C6H12CuN6O10 (P-1); ML-r2SCAN+rVV10; effective mass (holes) 23 mₑ